Estimates, from a fitted model

Columns: ML-estimated refractive index n; ML-estimated melting point [kelvins]; ML-estimated band gap [eV]; ML-estimated Debye temperature [kelvin]
In$_3$AlLi$_3$Sb$_3$P$_2$: 3.5, 990, 1.02, 266
AuBr$_4$H$_4$LiO$_2$: 2.0, 439, 2.13, 153
Si$_{2.8}$Ge$_{1.2}$Se$_9$: 2.5, 913, 2.10, 187
Cd$_{0.94}$Zn$_{0.06}$Te: 2.7, 1278, 1.54, 163
Pt$_2$Yb$_2$S$_7$: 3.5, 1422, 0.95, 235
CaAu2F8: 1.5, 637, 3.46, 187
Mn0.27Fe0.73Al2O4: 1.8, 1989, 3.39, 701
BeAlGeO$_5$H: 1.7, 1520, 6.38, 712